These calculated values have been blurred a little, so none is exact.

In the approximate HSE06 with spin–orbit coupling description of the Al0.875Ga0.125As0.3125P0.6875/gallium phosphide heterojunction grown on GaP(001), the conduction band step from Al0.875Ga0.125As0.3125P0.6875 to GaP is about 0.59 eV.
[approximate HSE06 with spin–orbit coupling] The conduction band step from InAs to MgSe0.8125Te0.1875 for InAs/MgSe0.8125Te0.1875 on InAs(110) (remark: this method failed a lab check: barrier for electrons) is about 1.2 eV.
According to approximate HSE06 with spin–orbit coupling, the conduction band step from AlAs0.6875Sb0.3125 to InAs0.25P0.75 for AlAs0.6875Sb0.3125/InAs0.25P0.75 on InP(001) equals about -0.59 eV.
Approximate HSE06 with spin–orbit coupling | the zinc selenide/ZnCdSe (75% Zn) heterojunction grown on ZnSe(001) | conduction band step from ZnSe to Zn0.75Cd0.25Se | -0.2 eV
Our approximate HSE06 with spin–orbit coupling estimate of the conduction band step from In0.6875Al0.3125As0.6875Sb0.3125 to In0.8125Al0.1875As0.8125Sb0.1875 for In0.6875Al0.3125As0.6875Sb0.3125/In0.8125Al0.1875As0.8125Sb0.1875 on InAs(001) is -0.45 eV.
[approximate HSE06 with spin–orbit coupling] The conduction band step from GaN to In0.3125Al0.6875N for the gallium nitride/InAlN (31.25% In) heterojunction grown on GaN(10−10) is -0.24 eV.
Entry for the In0.6875Ga0.3125As0.5625P0.4375/In0.3125Al0.25Ga0.4375As heterojunction grown on InP(001): approximate HSE06 with spin–orbit coupling conduction band step from In0.6875Ga0.3125As0.5625P0.4375 to In0.3125Al0.25Ga0.4375As = about 0.2 eV.
The conduction band step from PbSnO3 to PbSn0.5Ti0.5O3 that approximate dielectric-dependent hybrid with spin–orbit coupling assigns to PbSnO3/PbSn0.5Ti0.5O3 on PbSn0.5Ti0.5O3(001) (remark: this method failed a lab check: barrier for electrons) is about 0.57 eV.
Note on the InAlAs (75% In)/aluminum antimonide heterojunction grown on GaSb(001): conduction band step from In0.75Al0.25As to AlSb with approximate HSE06 with spin–orbit coupling is about 1.42 eV.
We consider the β-(In0.125Ga0.875)2O3/β-Al0.25In0.25Ga1.5O3 heterojunction grown on β-In0.25Ga1.75O3(010), for which the approximate dielectric-dependent hybrid with spin–orbit coupling conduction band step from β-In0.25Ga1.75O3 to β-Al0.25In0.25Ga1.5O3 is -0.08 eV.
Using approximate HSE06 with spin–orbit coupling, we find that the conduction band step from In0.3125Al0.6875As0.1875Sb0.8125 to Al0.4375Ga0.5625Sb for In0.3125Al0.6875As0.1875Sb0.8125/Al0.4375Ga0.5625Sb on GaSb(001) is 0.00 eV.
With exchange and correlation described by approximate HSE06 with spin–orbit coupling, the conduction band step from In0.4375Al0.1875Ga0.375P to In0.4375Ga0.5625As0.3125P0.6875 for the In0.4375Al0.1875Ga0.375P/In0.4375Ga0.5625As0.3125P0.6875 heterojunction grown on GaAs(001) is -0.57 eV.
Approximate dielectric-dependent hybrid with spin–orbit coupling puts the conduction band step from β-Al0.25Ga1.75O3 to β-Al0.75In0.5Ga0.75O3 for the β-(Al0.125Ga0.875)2O3/β-Al0.75In0.5Ga0.75O3 heterojunction grown on β-Ga2O3(010) at -0.43 eV.
